# Properties predicted by machine learning for possibly hypothetical materials (not calculations)

We ran ML-r2SCAN on a neutral Mn vacancy in MgMn₃ in Immm, #71 (Mn-rich growth conditions) and found that its defect formation energy is 1.2 eV.

We ran ML-HSE06 with spin–orbit coupling on the interface of Al₀.₆₈₇₅Ga₀.₃₁₂₅P₀.₆₂₅Sb₀.₃₇₅ with In₀.₅Ga₀.₅As₀.₈₇₅P₀.₁₂₅ (substrate: In₀.₃₇₅Al₀.₆₂₅P(001)) (remark: this method failed a lab check) and found that its hole barrier from the first layer into the second is -0.1 eV.

When the interface of Hg₀.₃₇₅Cd₀.₁₂₅Mg₀.₅Te with Cd₀.₀₆₂₅Mg₀.₉₃₇₅Se₀.₃₇₅Te₀.₆₂₅ (substrate: Cd₀.₈₁₂₅Mg₀.₁₈₇₅Te(001)) is calculated with ML-HSE06 with spin–orbit coupling (remark: this method failed a lab check), the electron barrier from the first layer into the second is 0.7 eV.

When CrHf₁₅N₈(010) surface in Imm2, #44 is calculated with ML-r2SCAN, the surface energy is 2.3 J/m2.

When CrAs in P6₃/mmc, #194 is calculated with ML-r2SCAN, the bulk modulus is 98 GPa.

When C₂H₅N₁₁O₂ in P1̄, #2 is calculated with ML-r²SCAN+U+rVV10, the estimated band gap is 3.2 eV.

When monolayer WSSe (S side down) on TiN(100) is calculated with ML-r²SCAN+rVV10, the unrelaxed work of separation is 0.7 J/m².

When Mg₂VO₄(110) surface in Imma, #74 is calculated with ML-RPBE, the adsorption energy of H by RPBE is 0.0 eV.

When SrO(100) covered by Zr(0001) is calculated with ML-r²SCAN+rVV10 (remark: this method failed a lab check), the work of separation is 1.2 J/m².

We ran ML-HSE06 on BeGeN₂(100) surface in P4₁2₁2, #92 (from the bulk band edges) and found that its ionization energy is 6.9 eV.

We ran ML-r2SCAN on Ca₃Y₂As₆Pd₁₂Rh₆ in Cm, #8 and found that its shear modulus is 45 GPa.

We ran ML-r²SCAN with HSE06 band edges on VPd3 on CdZnTe2(110) (remark: this method failed a lab check) and found that its electron barrier is 0.6 eV.